# Properties predicted by machine learning for materials that may not exist (not simulated directly)

Calculations on a NbIr3 contact to ZnTe (110) with ML-DFT-r2SCAN yield an interfacial energy of 1.53 J/m².

Calculations on amorphous Ga47Sn35Zn18 oxide with ML-r²SCAN+rVV10 (remark: a learned potential made the glass) yield a Young's modulus of 121 GPa.